Surrogate-model predictions for possibly hypothetical materials (not first-principles results)

Calculations on HNa3U4Mo2O20 (P-1) with ML-r2SCAN yield an effective mass of holes of 6.9 m_e. Calculations on triclinic Mn3 S1 Sc2 Se6 Sn1 (P1̄, no. 2) with ML-r2SCAN+rVV10 yield an effective mass of holes of 0.85 m_e. Calculations on monoclinic C₁₀H₈CuN₁₀ (P2₁/c, no. 14) with ML-r2SCAN+rVV10 yield an effective mass of holes of 12.7 m_e. With ML-r2SCAN, we obtain for AlSn2NbO6 (P21/c) an effective mass of holes of 0.90 m_e. With ML-r2SCAN, we obtain for triclinic Ni1 P4 Pt1 (P1̄, no. 2) an effective mass of holes of 0.36 m_e. Calculations on Sr12AlP9N24 (R3c) with ML-r2SCAN yield an effective mass of holes of 3.3 m_e. Calculations on monoclinic Cs6 Cu1 O7 Pt1 (P2₁, no. 4) with ML-r2SCAN yield an effective mass of holes of 17.5 m_e. With ML-r2SCAN+rVV10, we obtain for triclinic C₃₂H₃₆Ga₂Sb₂CrN₂S₂ (P1̄, no. 2) an effective mass of holes of 24.9 m_e. With ML-r2SCAN, we obtain for trigonal Al1 O6 Tb1 Te1 (P3̄1c, no. 163) an effective mass of holes of 5.1 m_e. Calculations on orthorhombic B3 Co1 La1 O7 (Cmme, no. 67) with ML-r2SCAN+U yield an effective mass of holes of 8.6 m_e. Calculations on CaI2 (P3m1) with ML-r2SCAN+rVV10 yield an effective mass of holes of 1.28 m_e. Calculations on triclinic Ag1 F9 Te2 (P1̄, no. 2) with ML-r2SCAN yield an effective mass of holes of 12.6 m_e.